Estimates from a network trained on simulations for real and hypothetical materials (not calculations).

When amorphous Hf91Zn5Co4 oxide is calculated with ML-r2SCAN with HSE06's shift (remark: a learned potential made the glass; this method failed a lab check), the predicted E<sub>g</sub> (Tauc) is 4.93 eV.